## interface between calcium (111) and yttrium fluoride (010)
ML-r2SCAN+rVV10 results
remark: this method failed a lab check
separation work: 0.57 J m⁻²

## interface between lead (001) and hafnium nitride (001)
ML-r2SCAN+rVV10 results
remark: this method failed a lab check
separation work: 1.39 J m⁻²